Approximate values from a learned model for materials that may not exist:

At the ML-HSE06 level, Cs₂NaAsBr₆ [Fm-3m] shows a predicted least direct gap of 3.53 eV.
According to ML-r2SCAN, CrFePt₄Ga₂ [P4/mmm] has a unscreened plasma energy of free electrons of 3.87 eV.